1. Si<sub>4</sub>Sn<sub>4</sub>Ge<sub>3</sub> (F-43m, no. 216): ML-DFT-r2SCAN ε<sub>elec</sub> from r2SCAN 16
2. RaRu2Se6 (P-31m), (0001) surface, from the bulk band edges: ML-DFT-r2SCAN E<sub>vac</sub> − E<sub>VBM</sub> 2.7 eV
3. C<sub>24</sub>H<sub>8</sub> (Cmc2<sub>1</sub>, no. 36): ML-DFT-r2SCAN hole effective mass m<sub>h</sub>* 1.2 mₑ
4. melt-quenched amorphous ZnBiO<sub>x</sub>N<sub>y</sub> (Zn:Bi = 70:30, O:N = 58:42): ML-r²SCAN+rVV10 (remark: a learned potential made the glass) ΔE<sub>f</sub> -0.8 eV atom⁻¹
5. R-3m Bi2Te2Se(0001) on I-42m Ag2BaGeS4(100): ML-r²SCAN+rVV10 with HSE06 band edges valence band offset of Bi<sub>2</sub>Te<sub>2</sub>Se with respect to Ag<sub>2</sub>BaGeS<sub>4</sub> -0.1 eV
6. amorphous Pt87Mg13 oxide: ML-r²SCAN+rVV10 (remark: a learned potential made the glass) modulus of elasticity in tension 84 GPa
7. InGdBa<sub>2</sub>Se<sub>5</sub> (Cmc2<sub>1</sub>, no. 36), T = 300 K: ML-r²SCAN+rVV10 lattice contribution to thermal conductivity in the isotopically pure limit 1.7 W/(m K)
8. Si<sub>6</sub>H<sub>2</sub>N<sub>3</sub>Cl<sub>3</sub> (P2<sub>1</sub>, no. 4): ML-r²SCAN+rVV10 hole effective mass m<sub>h</sub>* 1.2 mₑ
9. NiRh4CuGa2 (P3m1): ML-DFT-r2SCAN ħω_p 4.4 eV
10. IrNi<sub>3</sub>Al<sub>2</sub>Hf<sub>2</sub>Sr (R3m, no. 160): ML-r²SCAN, from the Fermi surface ⟨ω<sub>p</sub>⟩ 3.2 eV
11. melt-quenched amorphous Zr<sub>0.59</sub>P<sub>0.32</sub>Si<sub>0.09</sub>O<sub>2.16</sub>: ML-r²SCAN+rVV10 (remark: a learned potential made the glass) modulus of elasticity in tension 88 GPa
12. ScBaON (Pmc2<sub>1</sub>, no. 26), C<sub>O</sub>: ML-r²SCAN with HSE06 band edges (remark: further charges may be stable) acceptor ionization energy (0/-) 1.6 eV